# Learned estimates of DFT results for possibly hypothetical materials (not calculations)

Q: What does ML-r2SCAN+rVV10 with HSE06 band edges give for the hafnium (0001)/single-layer gallium telluride junction (remark: this method failed a lab check)?
A: The electron barrier is 0.73 eV.

Task: estimate the ML-r²SCAN result for a Li₂NbCl₆(101̄1) slab in P3̄1m.
Answer: surface energy 0.12 J/m²

Task: estimate the ML-r2SCAN+rVV10 result for sodium (110) deposited on fluorite-type cadmium fluoride (110) (remark: this method failed a lab check).
Answer: work of separation 1.64 J/m²

Task: estimate the ML-r2SCAN+rVV10 result for the iridium (111)/single-layer tin monosulfide junction.
Answer: unrelaxed work of separation 1.86 J/m²

Q: What does ML-r2SCAN+rVV10 with HSE06 band edges give for a hexagonal gallium nitride (0001)A/cubic SiC₂N₄ (111) junction?
A: The valence offset (film less substrate) is 0.16 eV.

Q: What does an ML model of the study of adsorption in HSE06+D4 (starting from r2SCAN+rVV10's structures) give for an Au₃RuO₈(0 1 0) slab in Immm?
A: The adsorption energy of CO by HSE06+D4 is -1.03 eV.

Task: estimate the ML-r2SCAN+rVV10 result for Ti₁₂H₁₅N₃S₂ in Cc.
Answer: formation energy -0.91 eV per atom

Q: What does ML-r²SCAN give for LaCu2 on AlN(000-1)?
A: The interface energy is 1.35 J/m².